A fitted model's guesses for possibly hypothetical materials.

amorphous AlHfSiO<sub>x</sub>N<sub>y</sub> (Al:Hf:Si = 44:42:14, O:N = 71:29) / ML-r2SCAN meta-GGA (remark: a learned potential made the glass) / static dielectric constant 13.9
amorphous Y<sub>0.67</sub>Ge<sub>0.19</sub>Al<sub>0.14</sub>O<sub>1.595</sub> / ML-r2SCAN meta-GGA (remark: a learned potential made the glass) / static dielectric constant 15.3
amorphous GeSiO<sub>x</sub>N<sub>y</sub> (Ge:Si = 95:5, O:N = 78:22) / ML-r2SCAN meta-GGA (remark: a learned potential made the glass) / static dielectric constant 7.47
amorphous Al60Ba21La19 oxide / ML-r2SCAN meta-GGA (remark: a learned potential made the glass) / static dielectric constant 12.7
amorphous Ge31Sb6Te17S46 / ML-r2SCAN meta-GGA (remark: a learned potential made the glass) / static dielectric constant 12.9
amorphous Nb<sub>0.37</sub>Ta<sub>0.36</sub>Zr<sub>0.27</sub>O<sub>2.365</sub> / ML-r2SCAN meta-GGA (remark: a learned potential made the glass) / static dielectric constant 21.0
amorphous La48Zr31Hf21 oxide / ML-r2SCAN meta-GGA (remark: a learned potential made the glass) / static dielectric constant 23.8
amorphous SiBCaO<sub>x</sub>N<sub>y</sub> (Si:B:Ca = 47:29:24, O:N = 87:13) / ML-r2SCAN meta-GGA (remark: a learned potential made the glass) / static dielectric constant 6.63
amorphous Mg<sub>0.37</sub>Si<sub>0.34</sub>K<sub>0.29</sub>O<sub>1.195</sub> / ML-r2SCAN meta-GGA (remark: a learned potential made the glass) / static dielectric constant 7.25
amorphous Nb<sub>0.53</sub>Hf<sub>0.47</sub>O<sub>2.265</sub> / ML-r2SCAN meta-GGA (remark: a learned potential made the glass) / static dielectric constant 20.3
amorphous W<sub>0.71</sub>Zr<sub>0.29</sub>O<sub>2.71</sub> / ML-r2SCAN meta-GGA (remark: a learned potential made the glass) / static dielectric constant 12.0
amorphous Hf34Ba31Zr28Ti7 oxide / ML-r2SCAN meta-GGA (remark: a learned potential made the glass) / static dielectric constant 17.2
amorphous Y<sub>0.59</sub>Si<sub>0.24</sub>Zr<sub>0.17</sub>O<sub>1.705</sub> / ML-r2SCAN meta-GGA (remark: a learned potential made the glass) / static dielectric constant 15.7
non-crystalline (SiO2)0.484(TiO2)0.237(GeO2)0.204(Ta2O5)0.075 / ML-r2SCAN meta-GGA (remark: a learned potential made the glass) / static dielectric constant 7.45
amorphous Si60Nb18Zn16Na6 oxide / ML-r2SCAN meta-GGA (remark: a learned potential made the glass) / static dielectric constant 6.84
amorphous Au–Si (10 at.% Au and 90 at.% Si, mass density 1.890 g cm⁻³) / ML-r2SCAN meta-GGA (remark: a learned potential made the glass) / static dielectric constant 15.5
amorphous Zr<sub>0.71</sub>Al<sub>0.13</sub>Sr<sub>0.13</sub>Mg<sub>0.03</sub>O<sub>1.775</sub> / ML-r2SCAN meta-GGA (remark: a learned potential made the glass) / static dielectric constant 19.6
amorphous Ta65B12W14H9 at 2.643 g/cm³ / ML-r2SCAN meta-GGA (remark: a learned potential made the glass) / static dielectric constant 17.6
amorphous Zn<sub>0.49</sub>Ti<sub>0.27</sub>B<sub>0.13</sub>Sr<sub>0.11</sub>O<sub>1.335</sub> / ML-r2SCAN meta-GGA (remark: a learned potential made the glass) / static dielectric constant 15.0
amorphous Hf<sub>0.57</sub>W<sub>0.16</sub>Ta<sub>0.17</sub>Si<sub>0.1</sub>O<sub>2.245</sub> / ML-r2SCAN meta-GGA (remark: a learned potential made the glass) / static dielectric constant 14.5
amorphous LaSiNbO<sub>x</sub>N<sub>y</sub> (La:Si:Nb = 53:27:20, O:N = 56:44) / ML-r2SCAN meta-GGA (remark: a learned potential made the glass) / static dielectric constant 22.4
amorphous Ti<sub>0.64</sub>Nb<sub>0.24</sub>La<sub>0.12</sub>O<sub>2.06</sub> / ML-r2SCAN meta-GGA (remark: a learned potential made the glass) / static dielectric constant 29.4
amorphous Al<sub>0.56</sub>Si<sub>0.37</sub>La<sub>0.07</sub>O<sub>1.685</sub> / ML-r2SCAN meta-GGA (remark: a learned potential made the glass) / static dielectric constant 7.6
amorphous Ta<sub>0.64</sub>Ti<sub>0.21</sub>Ge<sub>0.11</sub>Si<sub>0.04</sub>O<sub>2.32</sub> / ML-r2SCAN meta-GGA (remark: a learned potential made the glass) / static dielectric constant 17.5